Rough figures, taken from calculations and perturbed at random

approximate HSE06 run on ferroelectric orthorhombic HfO2, La at a site normally held by Hf in the first coordination shell of N at a site normally held by O finished: energy lowering upon pairing, La_Hf(-1) + N_O(+2) → La_Hf–N_O(+1) = 1.06 eV
approximate HSE06 run on α-Al2O3 [R-3c], La_Al-Y_Al complex finished: complex binding energy, La_Al(0) + Y_Al(0) + e⁻ → La_Al–Y_Al(-1) = 0.6 eV
approximate HSE06 run on zinc-blende GaAs [F-43m], B replacing a Ga atom paired with O substituting for As (remark: B_Ga–O_As(-3) has rearranged away from the named sites) finished: depth of the -1/-3 level below the CBM = 0.53 eV
approximate HSE06 run on diamond cubic Si, complex of Ga replacing a Si atom and a Si_i interstitial (remark: Ga_Si–Si_i(+1) has rearranged away from the named sites) finished: pair binding energy for a Fermi level at mid-gap = 2.15 eV
approximate HSE06 run on α-quartz SiO2 [P3221], Sn_Si-O_i complex (remark: the host may rearrange around Sn_Si–O_i(-1)) finished: energy of the -1/-2 transition above the valence band top = 4.27 eV
approximate HSE06 run on wurtzite GaN [P63mc], Mn at a Ga site beside As in place of one N atom finished: ε(+1/0) referenced to the valence band edge = 1 eV
approximate HSE06 run on ZrSiO4 [I41/amd], F substituting for O as a nearest neighbour of P on the Si sublattice (remark: some electrons of F_O–P_Si(-4) may be the host's own) finished: ε(0/-4) − E_V = 5.79 eV
approximate r2SCAN run on SiC [F-43m], Sb migration by the vacancy mechanism, 3C, on Si's site, paired with a vacancy of Si, charge +1, unpaired electrons: 2 finished: activation energy for migration (in all three dimensions) = 5.98 eV